Estimates, from a fitted model

# ML-estimated atomic volume Ω [Å³]; ML-estimated Debye temperature [kelvin]; ML-estimated bulk modulus B [GPa]; ML-estimated formation enthalpy [eV/atom]; ML-estimated thermal conductivity [W/(m K)]
Hf₃As₃O: 18.87 255 116 -1.54 2.25
H4S4I12O2F4: 27.9 114 9.4 -0.45 0.78
K3CoS6N6: 21.3 224 15.8 -0.16 1.59
Zr₀.₆Hf₁.₄SnC: 17.16 356 161 -0.86 27.7
Al2SiS5: 20.4 400 50.1 -1.17 3.05
P21/c LaAl5IO11: 12.22 534 128 -3.09 2.70
Cu₂Al: 12.73 375 123 -0.21 123
Pt₁₃Si₄: 14.49 250 242 -0.57 6.6
Al1.84Re4Fe0.16O11: 10.26 531 249 -2.10 8.7
Sr2LaIrO6: 14.45 356 136 -2.56 1.85
HKO₇Si₃: 12.69 493 48.4 -2.79 1.97
HLiN₂O₆: 10.21 361 24.3 -0.78 1.97
MnH₆C₂SeO₆: 10.04 332 32.1 -1.06 1.57
Y2BAs: 20.8 347 88 -1.05 8.3
PbSe0.77O0.23: 26.6 162 53 -0.61 1.23
CoVAsF: 12.72 331 109 -1.22 4.34
InNdSi: 23.6 303 73 -0.65 2.72
Bi₂TePbSe₃: 29.8 170 45.5 -0.33 0.75
NiSrSi₂O₆: 11.69 554 108 -2.87 3.78
Fm3̄m ReMnSr₂O₆: 12.70 397 154 -2.52 2.76
BaC₆Te₅N₂H₄: 19.91 164 13.1 0.03 1.70
CoSbSe₃: 22.3 209 37.2 -0.31 1.56
La₁₂Zn₂Na₂O₂₁: 15.10 380 115 -3.36 1.59
P2₁/c PrAs₄HO₁₂: 12.99 378 66 -1.81 2.89
P4/mmm LuFe2IO4: 15.14 297 94 -2.16 4.04
R3̄ K₈GeO₆: 19.68 295 36.8 -1.66 1.42
P21/c H2RuN3Cl2O4: 14.88 207 12.4 -0.32 1.76
CaKBr₃: 33.2 176 18.5 -2.27 0.98
Rb2Si2PtCl6O22: 15.05 270 22.6 -0.67 1.73
VNi2Cu: 11.55 415 183 -0.09 34.7
PRhS₄: 20.6 260 29.8 -0.43 8.9
ZnSbN₂Br: 19.33 246 45.1 -0.16 2.78